Learned estimates of DFT results for known or invented materials (not first-principles results).

## BaCa4Zr2Nb6O24 in P3m1
ML-HSE06 hybrid DFT results
predicted band gap: 4.2 eV

## orthorhombic Ti$_7$VO$_{16}$ in Immm
ML-DD-RSH-CAM with spin-orbit coupling results
predicted band gap: 3.2 eV

## triclinic SeAt in P$\bar{1}$
ML-DD-r2SCANH results
predicted band gap: 1.3 eV

## Sr2PdNiC2 in Pmmm
ML-HSE06 hybrid DFT results
predicted band gap: 0.0 eV